Cr$_{4}$Tl$_{5}$Cs$_{7}$I$_{21}$Br$_{3}$ (Fm-3m) | ML-HSE06 | predicted band gap E$_{g}$ 0.96 eV